Surrogate-model predictions

Crystal & System & Theory & Energy barrier for diffusion (excluding formation) [eV] \\
\hline
ZrO2 & 0 state of diffusing Zn interstitials, monoclinic & estimated r2SCAN & 2 \\